Estimates, from a fitted model

For each compound: ML-estimated fundamental gap [electron volts]; ML-estimated nanoindentation hardness [GPa]; ML-estimated thermal conductivity k [W/(m K)]; ML-estimated highest zone-center phonon frequency [cm⁻¹]; ML-estimated static dielectric constant
Ce$_{0.95}$La$_{0.05}$ZnAsO: 1.04 5.3 2.59 430 24.3
Rb$_{2}$Zn$_{3}$S$_{4}$ (space group Ibam, orthorhombic): 3.85 1.49 1.45 360 9.2
SrBPO$_{4.97}$Nb$_{0.03}$: 6.06 6.9 3.10 1300 8.3
WS$_{9}$N$_{14}$: 2.51 1.20 3.11 1700 6.3
Sb$_{1.98}$Sc$_{0.02}$Te$_{3}$: 0.27 0.70 1.27 170 202
Cs$_{3.9}$Rb$_{0.1}$Sn$_{3}$PbI$_{12}$ (space group Pnma, orthorhombic): 1.28 0.480 0.259 120 26.4
Lu$_{2}$MnSe$_{4}$: 2.14 2.48 2.56 220 12.6
HfHgO$_{3}$: 3.28 6.7 3.22 710 24.2